C₈H₁₆TiO₁₂ (space group P1̄, no. 2)
functional: ML-r2SCAN+U+rVV10
formation energy: -0.97 eV/atom